# Machine-learning estimates for real and hypothetical materials (not first-principles results)

At the ML-r2SCAN level, Sc2LuNi2Ge2 (Immm, no. 71) shows an average sound velocity of 3.2 km s⁻¹.
According to ML-r2SCAN+SOC, C15H10Cl2N2O2 (P-1, no. 2) has a r2SCAN band gap with spin-orbit coupling of 2.8 eV.